Machine-learning estimates for materials that may not exist

formula & symmetry & case & theory & remark & result \\
\hline
Be$_4$Ga$_5$Co$_2$GeBi & P6$_3$cm, #185 & - & ML-r2SCAN+rVV10 & - & formation energy per atom -0.06 eV/atom \\
amorphous Si39Ga20Te41 & - & - & ML-r2SCAN with HSE06's shift & a learned potential made the glass; this method failed a lab check & estimated band gap energy by the Tauc method 0.91 eV \\
a-As$_{15}$Ge$_{32}$Se$_5$Te$_{48}$ & - & - & ML-r2SCAN+rVV10 & a learned potential made the glass & density ρ 5.24 g/cm³ \\
Ca$_3$Fe$_2$Ge$_3$O$_{12}$ garnet & - & - & ML-r2SCAN+U & without LO-TO splitting & highest Γ-point phonon frequency 817 cm-1 \\
BaAl$_2$O$_4$ (barium aluminum oxide) & R$\bar{3}$c, #167 & (0001) surface plane, from the bulk band edges & ML-HSE06 & - & ionization energy 5.72 eV \\
W$_2$C(010) on Ti(0001), coincidence cell 3 & - & - & ML-r2SCAN+rVV10 & this method failed a lab check & work of separation per unit area 5.79 J/m^2 \\
ZnZrN$_2$ & I$\bar{4}$2d, #122 & - & ML-r2SCAN+rVV10 & - & shear modulus 43.2 GPa \\
ZrN–Ge(100) interface & - & - & ML-r2SCAN with HSE06 band edges & this method failed a lab check & Schottky barrier Φ$_n$ 0.67 eV \\
Zn$_4$Au$_4$In & P$\bar{3}$m1, #164 & (01$\bar{1}$3) surface plane & ML-r2SCAN & - & surface formation energy 0.72 J/m^2 \\
Ga$_{0.5}$Al$_{0.5}$As/Ga$_{0.8125}$In$_{0.1875}$P interface, pseudomorphic on GaAs(001) & - & - & ML-HSE06+SOC & this method failed a lab check & VBO (Al$_{0.5}$Ga$_{0.5}$As relative to In$_{0.1875}$Ga$_{0.8125}$P) 0.07 eV \\
Sb3Ni on amorphous ZrO2 & - & - & ML-r2SCAN & a learned potential made the glass & work per unit area to separate the interface without relaxation 0.23 J/m^2 \\
SrTiO3/NaTa0.5Sb0.5O3 on LSAT(001) & - & - & an ML model of a dielectric-dependent hybrid+SOC & this method failed a lab check & CBO (NaTa$_{0.5}$Sb$_{0.5}$O$_3$ relative to SrTiO$_3$) 0.99 eV \\
SrMn(NO$_3$)$_2$ & P$\bar{1}$, #2 & - & ML-r2SCAN+U, with HSE06's ε∞ & - & total (electronic + ionic) dielectric constant 8.3 \\
NbO(100)/CuSbS$_2$(001) interface & - & - & ML-r2SCAN+rVV10 with HSE06 band edges & this method failed a lab check & Schottky barrier Φ$_n$ 0.80 eV \\
Ba$_2$In$_4$FeSn$_3$ & P$\bar{4}$m2, #115 & - & ML-r2SCAN & - & formation energy per atom -0.33 eV/atom \\
Fm-3m Pt(111) on Fm-3m GeTe(100) & - & - & ML-r2SCAN+rVV10 with HSE06 band edges & this method failed a lab check & Schottky barrier Φ$_n$ 0.40 eV \\